Machine-learning estimates for materials that may not exist

With ML-r2SCAN+rVV10 with HSE06 band edges, we obtain for NaTaO3(001) (orthorhombic perovskite type) covered by Al3Sc(111) an electron barrier of -0.04 eV. Calculations on AlBeZnPN4 [No. 7] with ML-r2SCAN, quasi-harmonic to first order yield a mean linear thermal expansion at 300 K by r2SCAN of 4.2 10⁻⁶/K. With ML-r2SCANh, we obtain for Al8NaK7O16F16 [No. 1] an electronic permittivity of 2.06. With ML-r2SCAN+rVV10, we obtain for LaPO4(010) (monazite type) covered by Cu(111) (remark: this method failed a lab check) a work of separation of 0.58 J/m². Calculations on the (001) facet of V3LaO6 [No. 19] with ML-r2SCAN+U yield a surface energy of 1.30 J/m². With ML-r2SCAN+rVV10 with HSE06 band edges, we obtain for Pnma CoB(110) on Fm-3m CaF2(110) (remark: this method failed a lab check) an electron barrier of 3.83 eV. With ML-HSE06 hybrid DFT, we obtain for amorphous Si49La38Y13 oxynitride with 9% N (remark: a learned potential made the glass) an estimated gap with tail states of 4.94 eV. Calculations on the In0.3125Al0.4375Ga0.25N/MgxZn1−xO (x = 0.3125) heterojunction, coherently strained to (0001)-oriented InN with ML-HSE06+SOC (remark: this method failed a lab check) yield an electron barrier from the first layer into the second of 0.34 eV.